Surrogate-model predictions

{"compound": "diamond cubic Si", "space_group": "Fd-3m", "system": "nearest-neighbour pair of Be at an interstitial site and the V_Si defect", "method": "ML-estimated HSE06", "fixed-charge binding energy for v_Si(0) + Be_i(+1) → v_Si–Be_i(+1) [eV]": 2.18}
{"compound": "zinc-blende SiGe", "space_group": "F-43m", "system": "B-on-Si substitution as a nearest neighbour of substitutional Mg on the Ge site, an ordered alloy", "method": "ML-predicted HSE06", "remark": "shallow levels aren't counted", "position of the -1/-3 level above the VBM [eV]": 0.79}
{"compound": "β-Ga2O3", "system": "Cd on Ga's site next to Mo on Ga's site", "method": "ML-estimated HSE06", "remark": "shallow levels aren't counted", "transition level above valence band (+1/0) [eV]": 2.46}
{"compound": "cubic GaAs", "system": "complex of substitutional P on the Ga sublattice and Sc substituting for Ga", "method": "estimated HSE06", "remark": "shallow levels aren't counted", "+2/0 ionization level above the VBM [eV]": 0.82}
{"compound": "monoclinic HfO2", "system": "Al in place of one Hf atom paired with an extra, interstitial O atom", "method": "surrogate HSE06", "binding energy for E_F pinned at the host's own trapped hole's level [eV]": 0.87}
{"compound": "bixbyite Y2O3", "system": "Nb_Y substitutional defect as a nearest neighbour of the O monovacancy", "method": "ML-predicted HSE06", "complex binding energy, Nb_Y(+1) + v_O(+1) → Nb_Y–v_O(+2) [eV]": 0.12}
{"compound": "α-Al2O3", "system": "Be on Al's site next to Cl on O's site", "method": "ML-HSE06", "remark": "shallow levels aren't counted", "thermodynamic +3/+2 level above the valence band [eV]": 0.04}
{"compound": "rutile TiO2", "system": "nearest-neighbor pair of an extra, interstitial chromium atom and a vacant titanium site", "method": "ML-predicted HSE06", "remark": "shallow levels aren't counted", "(-1/-2) level measured from the valence band maximum [eV]": 2.23}
{"compound": "wurtzite ZnO", "system": "Y occupying one Zn site directly beside C at an interstitial site", "method": "surrogate HSE06", "binding energy (positive if they attract) (Y_Zn(+1) + C_i(0) → Y_Zn–C_i(+1)) [eV]": 0.28}
{"compound": "monoclinic ZrO2", "system": "Ag on Zr's site next to Ga on O's site", "method": "estimated HSE06", "remark": "shallow levels aren't counted", "-4/-5 level relative to the VBM [eV]": 4.83}
{"compound": "alpha-quartz GeO2", "system": "Cu at a site normally held by Ge with interstitial N as its nearest neighbour", "method": "ML-HSE06", "energy released by the reaction Cu_Ge(-1) + N_i(+1) → Cu_Ge–N_i(0) [eV]": 2.74}
{"compound": "2H-WS2", "space_group": "P63/mmc", "system": "I_S-V_W complex", "method": "ML-predicted HSE06", "remark": "shallow levels aren't counted", "thermodynamic charge transition level (-1/-2) from the valence band [eV]": 1.02}
{"compound": "wurtzite GaN", "space_group": "P63mc", "system": "Na on Ga's site next to a vacancy of Ga", "method": "ML-predicted HSE06", "remark": "shallow levels aren't counted", "-1/-2 level relative to the VBM [eV]": 2.11}
{"compound": "4H-SiC", "system": "B_C-N_i complex", "method": "estimated HSE06", "pair binding energy at total charge +3 [eV]": 3.52}
{"compound": "h-BN", "system": "complex of N on the B sublattice and the Co interstitial at nearest-neighbour separation", "method": "ML-predicted HSE06", "energy released by the reaction N_B(+1) + Co_i(+1) → N_B–Co_i(+2) [eV]": 0.19}
{"compound": "zircon (ZrSiO4)", "system": "Ca substituting for Si paired with N substituting for O", "method": "ML-predicted HSE06", "binding energy in the neutral charge state [eV]": 2.04}
{"compound": "α-quartz SiO2", "space_group": "P3221", "system": "complex of one H atom in an interstitial position and a single P atom replacing O at nearest-neighbour separation", "method": "ML-predicted HSE06", "remark": "shallow levels aren't counted", "transition level above valence band (0/-2) [eV]": 6.99}
{"compound": "Cu2O", "space_group": "Pn-3m", "system": "Sr_Cu-Fe_i complex", "method": "ML-estimated HSE06", "stabilization energy of the pair in Sr_Cu(+1) + Fe_i(0) + e⁻ → Sr_Cu–Fe_i(0) [eV]": 0.65}
{"compound": "MgO", "space_group": "Fm-3m", "system": "Ge migration by the vacancy mechanism, rock-salt, on Mg's site, paired with a vacancy of Mg, charge -2", "method": "ML-predicted r2SCAN", "activation energy for migration [eV]": 2.25}
{"compound": "hafnon, HfSiO4", "system": "Al_Hf-Zr_Si complex", "method": "ML-estimated HSE06", "E_B (neutral) [eV]": 0.64}
{"compound": "alpha-SnO", "space_group": "P4/nmm", "system": "Sn on the O sublattice paired with one Cd atom in place of a host Sn atom at nearest-neighbour distance", "method": "ML-HSE06", "association energy for Cd_Sn(0) + Sn_O(+2) → Cd_Sn–Sn_O(+2) [eV]": 2.37}
{"compound": "InGaZnO4", "space_group": "P2/m", "system": "one Ge atom in place of a host Ga atom paired with substitutional As on the O site at nearest-neighbour distance, an ordered alloy", "method": "ML-estimated HSE06", "reaction energy gain for As_O(0) + Ge_Ga(+1) → As_O–Ge_Ga(+1) [eV]": 0.16}
{"compound": "2H-MoS2", "space_group": "P63/mmc", "system": "nearest-neighbor pair of a F interstitial and a C_Mo substitution", "method": "ML-estimated HSE06", "binding energy at E_F = the valence band's top [eV]": 0.67}
{"compound": "hexagonal La2O3", "space_group": "P-3m1", "system": "complex of one Mn atom in an interstitial position and substitutional C on the O site at nearest-neighbour separation", "method": "ML-HSE06", "remark": "shallow levels aren't counted", "-1/-2 charge-state transition energy above the VBM [eV]": 4.32}
{"compound": "Hf0.5Zr0.5O2 in hafnia's polar orthorhombic form, with Hf and Zr in alternate (001) planes", "system": "Sr on Zr's site next to a vacancy of O", "method": "ML-estimated HSE06", "binding energy when E_F lies at the host's own trapped hole's level [eV]": 0.54}
{"compound": "bixbyite In2O3", "system": "Ca replacing an In atom paired with a V_In vacancy", "method": "ML-HSE06", "remark": "shallow levels aren't counted", "transition level above valence band (0/-1) [eV]": 1.48}
{"compound": "zinc-blende CdTe", "system": "Hf(Cd) diffusing via V(Cd), q = -2", "method": "ML-HSE06", "long-range migration barrier [eV]": 1.43}
{"compound": "fluorite CaF2", "system": "one Y atom in place of a host Ca atom immediately neighbouring the C interstitial", "method": "ML-predicted HSE06", "binding energy of the -1 complex [eV]": 0.9}
{"compound": "germanium", "system": "nearest-neighbor pair of an extra, interstitial Cu atom and interstitial Cu", "method": "ML-predicted HSE06", "remark": "shallow levels aren't counted", "transition level above valence band (+2/0) [eV]": 0.66}
{"compound": "sinoite (Si2N2O)", "system": "carbon in place of one oxygen atom next to sulfur at an oxygen site", "method": "ML-estimated HSE06", "binding energy with the Fermi level at the valence band's top [eV]": 0.9}
{"compound": "2H-WSe2", "space_group": "P63/mmc", "system": "1NN complex of the Se monovacancy with the Mn_i defect", "method": "ML-predicted HSE06", "binding energy (positive if they attract) (v_Se(-1) + Mn_i(+1) → v_Se–Mn_i(0)) [eV]": 2.11}
{"compound": "β-Si3N4", "space_group": "P63/m", "system": "complex of boron substituting for silicon and niobium replacing a silicon atom", "method": "estimated HSE06", "complex binding energy, B_Si(-1) + Nb_Si(0) → B_Si–Nb_Si(-1) [eV]": 0.38}